# Output of a DFT surrogate

Within ML-r²SCAN, cubic BNaPd3(111) surface in Pm-3m, no. 221 is found to have a work function of 4.14 eV.

(HfO2)0.667(TeO2)0.24(Lu2O3)0.093 glass was studied in ML-r2SCAN+rVV10 (remark: a learned potential made the glass), where its density equals 8.29 g/cm³.

Within ML-r²SCAN, Rb2LiY3S6 in C2/m is found to have an electron effective mass of 0.59 m_e.

Within ML-HSE06, monoclinic AgBa4GaRh6S15 in P2/c, no. 13 is found to have a predicted band gap of 1.71 eV.

Within ML-r²SCAN, tetragonal La2OSe2 in P4_2/n, no. 86 is found to have a hole mass of 1.31 m_e.

Within ML-r2SCAN+D3, Ga22Si4Sb19Te43S12 glass (at.%) (remark: a learned potential made the glass) is found to have a predicted gap without tail states of 1.31 eV.

Within ML-r2SCAN+rVV10 with HSE06 band edges, 1L-MoSi2N4/gallium (010) (remark: this method failed a lab check) is found to have an electron barrier of 0.79 eV.

rhombohedral N6ScTa3 in R3, no. 146 was studied in ML-r²SCAN, where its hole mass equals 1.30 m_e.

Diffusion of interstitial F in tetragonal ZnF2 (zinc(II) fluoride) in P4_2/mnm, no. 136 (ion charge: -1, path: the easiest) was studied in ML-HSE06 on a learned potential's paths, where its migration barrier equals 0.05 eV.

Within ML-r²SCAN, monoclinic As2CuInSe10TiV2 in P2_1/c, no. 14 is found to have a hole mass of 3.9 m_e.

Within ML-r²SCAN, Ca2SZn3Be4 in P-4m2 is found to have a predicted band gap of 0.00 eV.

monoclinic BeO3Sr2 in C2/c, no. 15 was studied in ML-r2SCAN+rVV10, where its bulk modulus equals 99 GPa.

Within ML-r²SCAN, trigonal CsN21O6Ti24(11-20) surface in P-31m, no. 162 is found to have a surface energy of 1.57 J/m2.

Within ML-r²SCAN, triclinic B2NiO8Si2(1-10) surface in P-1, no. 2 is found to have an ionization potential of 7.06 eV.

amorphous Sn26S13Se61 was studied in ML-r2SCAN+rVV10 (remark: a learned potential made the glass), where its Young's modulus equals 19.8 GPa.

Within ML-r²SCAN, trigonal CoIr8Rh7Y8 in P3m1, no. 156 is found to have a plasma frequency of 2.50 eV.